A fitted model's guesses for possibly hypothetical materials (not simulated directly).

We ran ML-DFT-r2SCAN on palladium dissolved at low concentration in Mg (P6₃/mmc, no. 194) and found that its solution energy referenced to the solute's elemental chemical potential is -1.17 eV.

We ran ML-r2SCAN+rVV10 on Ge and Li on each other's sites in LiGeSe2 (P-1) (charge: 0) and found that its swap energy ΔE_swap for two nearby atoms is 1.56 eV.

When amorphous Ga₃₂.₁Ge₄.₆Si₁.₉O₆₁.₃ is calculated with ML-r2SCAN with HSE06's shift (remark: a learned potential made the glass; this method failed a lab check), the predicted optical band gap Eg from the Tauc plot is 3.53 eV.

We ran ML-DFT-r2SCAN on Mn₂BiAs (P6̄m2, no. 187) and found that its enthalpy of formation is -0.21 eV/atom.

We ran ML-DFT-r2SCAN on Ce₆Ca₂₃P (Fm3̄m, no. 225) and found that its shear modulus is 11.5 GPa.

We ran ML-r2SCAN with hybrid band edges on amorphous AlTaO₄ deposited on MoTe₂ monolayer (remark: a learned potential made the glass; this method failed a lab check) and found that its conduction band offset (AlTaO₄ relative to MoTe₂) is 0.94 eV.

We ran ML-DFT-HSE06 on CuGaGe2As4 (I-4) and found that its enthalpy of formation is -0.19 eV/atom.

We ran ML-DFT-r2SCAN on FeAl2Ge (P21/m) and found that its ωp is 2.60 eV.

When BaPdSb (0001) (P6₃/mmc, no. 194) is calculated with ML-r2SCAN+rVV10, the E_surf is 0.95 J/m².

We ran ML-r2SCAN+rVV10 on amorphous Sb16Ge25Te59 (remark: a learned potential made the glass) and found that its density (d) is 5.67 g/cm³.

We ran ML-r2SCAN+rVV10 on Cmcm TiSi₂ (001)/P4/mmm MnIr (112) (remark: this method failed a lab check) and found that its work of interfacial separation is 4.23 J/m².

When In₆Co₂Pt₂₄RhW₂ (P4/mmm, no. 123) is calculated with ML-DFT-r2SCAN, the K0 is 229 GPa.